Machine-learning estimates, not calculations

Formula; Space group; System; Method; Remark; Result
diamond-cubic Ge; -; complex formed by a F interstitial defect and a substitutional Pt impurity (F_i–Pt_Ge); ML-hybrid DFT (HSE06); -; E_bind (energy cost of separating the pair) for neutral pair from neutral constituents 0.73 eV
α-quartz SiO2; No. 154; vanadium interstitial migration, +1 charge state; ML-DFT (r2SCAN); -; migration barrier 0.67 eV
tetragonal GeO2; -; complex formed by a Cr interstitial defect and a Ti substitutional on Ge (Cr_i–Ti_Ge); ML-hybrid DFT (HSE06); shallow levels aren't counted; E(+/0) - E_VBM 3.28 eV
HfZrO4; No. 7; complex formed by a Ta substitutional on Zr and an I substitutional on O (Ta_Zr–I_O), alloy with ordered site occupancy; ML-estimated hybrid DFT (HSE06); -; E_bind (energy cost of separating the pair) for I_O^{•} + Ta_Zr^{×} → (I_O–Ta_Zr)^{•} 0.46 eV
diamond cubic Si; Fd-3m; interstitial Co next to interstitial Si; ML-estimated hybrid DFT (HSE06); -; E_bind (energy cost of separating the pair) for Co_i^{×} + Si_i′ → (Co_i–Si_i)′ 1.71 eV
wurtzite GaN; P63mc; Na on Ga's site next to interstitial Cl; ML-hybrid DFT (HSE06); -; E_bind (energy cost of separating the pair) for EF at midgap 1.85 eV
wurtzite AlN; -; complex formed by a Mn interstitial defect and a Ti substitutional on Al (Mn_i–Ti_Al); ML-hybrid DFT (HSE06); shallow levels aren't counted; E(+/0) - E_VBM 3.42 eV
ferroelectric orthorhombic HfO2; -; complex formed by a N interstitial defect and a Ta substitutional on Hf (N_i–Ta_Hf); ML-hybrid DFT (HSE06); -; E_bind (energy cost of separating the pair) for Ta_Hf′′′ + N_i′ → (Ta_Hf–N_i)′′′′ 0.17 eV
4H-SiC; No. 186; Ta–vacancy pair moving on the C sublattice, +2 charge state; estimated hybrid DFT (HSE06); -; migration barrier 5.96 eV
zinc-blende GaSb; -; complex formed by an Y substitutional on Ga and a Mg substitutional on Ga (Y_Ga–Mg_Ga); ML-estimated hybrid DFT (HSE06); -; E_bind (energy cost of separating the pair) for Mg_Ga′ + Y_Ga^{×} → (Mg_Ga–Y_Ga)′ 0 eV
corundum (Al2O3); -; complex formed by a Si substitutional on O and a Sc substitutional on Al (Si_O–Sc_Al); surrogate hybrid DFT (HSE06); -; E_bind (energy cost of separating the pair) for Sc_Al^{×} + Si_O^{••••••} → (Sc_Al–Si_O)^{••••••} 0.65 eV
cubic In2O3; -; complex formed by a Cu interstitial defect and a Zn substitutional on In (Cu_i–Zn_In); surrogate hybrid DFT (HSE06); -; E_bind (energy cost of separating the pair) for neutral pair from neutral constituents 2.77 eV
rock-salt MgO; -; complex formed by a Be interstitial defect and an As substitutional on O (Be_i–As_O); ML-predicted hybrid DFT (HSE06); shallow levels aren't counted; E(+/-) - E_VBM 5.94 eV
zinc-blende AlAs; F-43m; Cl on As's site next to Re on Al's site; ML-hybrid DFT (HSE06); -; E_bind (energy cost of separating the pair) for neutral pair from neutral constituents 1.04 eV
ZnTe; F-43m; Sn on Zn's site next to a vacancy of Zn; ML-hybrid DFT (HSE06); shallow levels aren't counted; E_CBM - E(0/2-) 0.7 eV
β-Ga2O3; No. 12; complex formed by a W substitutional on Ga and a Li substitutional on Ga (W_Ga–Li_Ga); estimated hybrid DFT (HSE06); shallow levels aren't counted; E(2+/+) - E_VBM 0.55 eV